These calculated values have been blurred a little, so none is exact

MoS2 (space group P63/mmc), N migration by the vacancy mechanism, bulk 2H, on S's site, paired with a vacancy of S, charge -1, unpaired electrons: 2
functional: approximate DFT-r2SCAN
E_mig within the (0 0 1) plane: 2.43 eV

bixbyite Sc2O3 (space group Ia-3, #206), interstitial tantalum diffusion, q=+5
functional: approximate DFT-r2SCAN
remark: r2SCAN's barrier changed by -0.33 eV from the smaller supercell to the larger, so it may not be converged in the cell's size
energy barrier for three-dimensional migration: 3.24 eV